Approximate values from a learned model for materials that may not exist (not first-principles results).

ML-RPBE gives the (0001) surface of TiNb4S8 in P63/mmc an adsorption energy of N by RPBE of -0.4 eV.
ML-RPBE predicts that a Ni12Co17(4 1 1) slab in No. 217 has an adsorption energy of CO by RPBE of -1.4 eV.
ML-r2SCAN meta-GGA gives a Pd7NbY2P3(1 1 6) slab in No. 119 an adsorption energy of H by r2SCAN of -0.7 eV.
ML-r2SCAN meta-GGA gives the (10-12) surface of Sr2Pd7 in R-3m an adsorption energy of H by r2SCAN of -0.8 eV.
ML-r2SCAN meta-GGA gives a Cd2SrSb2(10-11) slab in No. 164 an adsorption energy of NH3 by r2SCAN of -0.6 eV.
ML-RPBE predicts that the (110) surface of Ir in Fm-3m has an adsorption energy of S by RPBE of -2.0 eV.
ML-RPBE gives a CaMnN2(0 0 1) slab in No. 123 an adsorption energy of OH by RPBE of -0.4 eV.
an ML model of the study of adsorption in HSE06 (starting from r2SCAN+rVV10's structures) gives a RuW2V3(2 2 1) slab in No. 123 an adsorption energy of S by HSE06 of -3.4 eV.
ML-RPBE predicts that a FeCrO3(0 1 1) slab in No. 66 has an adsorption energy of OOH by RPBE of 3.4 eV.
ML-r2SCAN meta-GGA gives an In6Rh5Ni(1 0 2) slab in No. 10 an adsorption energy of H by r2SCAN of -0.5 eV.
ML-r2SCAN meta-GGA predicts that a VNi3BPt(2 0 1) slab in No. 5 has an adsorption energy of H2O by r2SCAN of -0.9 eV.
an ML model of the study of adsorption in HSE06+D4 (starting from r2SCAN's structures) gives the (2 1 1) facet of yttrium orthoaluminate (YAlO3) in No. 221 an adsorption energy of F by HSE06+D4 of 0.1 eV.
ML-r2SCAN meta-GGA gives a CoTi6N(0 1 0) slab in No. 2 an adsorption energy of F by r2SCAN of -3.0 eV.
an ML model of the study of adsorption in HSE06 (starting from r2SCAN+rVV10's structures) predicts that a Sn4In2CoY2(1 1 0) slab in No. 65 has an adsorption energy of H by HSE06 of -0.4 eV.
ML-RPBE gives a MgCu2Ir(1 0 2) slab in No. 123 an adsorption energy of H by RPBE of -0.7 eV.
an ML model of the study of adsorption in HSE06 (starting from r2SCAN's structures) gives a Cu3Zr(1 0 1) slab in No. 62 an adsorption energy of H by HSE06 of -0.8 eV.
ML-r2SCAN meta-GGA predicts that a Ru6Nb7B8(12-31) slab in No. 175 has an adsorption energy of O by r2SCAN of -2.2 eV.
ML-r2SCAN meta-GGA gives the (0001) surface of BaHfN2 in R-3m an adsorption energy of H by r2SCAN of -0.4 eV.
ML-RPBE gives the (001) surface of Y15Ni3Ru8Rh4 in Pmm2 an adsorption energy of S by RPBE of -2.7 eV.
ML-r2SCAN meta-GGA gives a Pt2IrNi2(0 0 1) slab in No. 10 an adsorption energy of H by r2SCAN of -0.3 eV.
an ML model of the study of adsorption in HSE06+D4 (starting from r2SCAN's structures) gives the (0 1 0) facet of silica (SiO2) in No. 14 an adsorption energy of S by HSE06+D4 of 0.3 eV.
an ML model of the study of adsorption in HSE06+D4 (starting from r2SCAN's structures) gives a CoYSr(1 3 1) slab in No. 63 an adsorption energy of CO by HSE06+D4 of -2.2 eV.
ML-RPBE predicts that a RhMn5(1 1 1) slab in No. 38 has an adsorption energy of H by RPBE of -0.5 eV.
ML-r2SCAN meta-GGA gives a Hf5B2(1 1 0) slab in No. 15 an adsorption energy of H by r2SCAN of -1.3 eV.
an ML model of the study of adsorption in HSE06 (starting from r2SCAN's structures) predicts that the (10-12) surface of Tm2Fe3Pb in P63/mmc has an adsorption energy of N by HSE06 of -1.9 eV.
an ML model of the study of adsorption in HSE06 (starting from r2SCAN's structures) predicts that an Ir2MgLaGe2(10-12) slab in No. 164 has an adsorption energy of F by HSE06 of -1.5 eV.
ML-r2SCAN meta-GGA gives a Ga3Pt2RhSc3(10-10) slab in No. 189 an adsorption energy of NH3 by r2SCAN of -1.1 eV.
an ML model of the study of adsorption in HSE06+D4 (starting from r2SCAN's structures) gives a Cr2MnSe4(1 1 1) slab in No. 227 an adsorption energy of N by HSE06+D4 of 1.1 eV.
an ML model of the study of adsorption in HSE06 (starting from r2SCAN's structures) gives a ThYGeAs(10-14) slab in No. 160 an adsorption energy of O by HSE06 of -1.3 eV.
ML-RPBE predicts that the (310) surface of Mg16Al3GaFe4 in C2/m has an adsorption energy of CO by RPBE of -1.2 eV.
ML-RPBE predicts that a Bi3Mg2Sr2(1 0 -1) slab in No. 12 has an adsorption energy of CO by RPBE of -0.3 eV.
ML-r2SCAN meta-GGA predicts that a Zr12BC6Au5(01-11) slab in No. 164 has an adsorption energy of H by r2SCAN of -1.1 eV.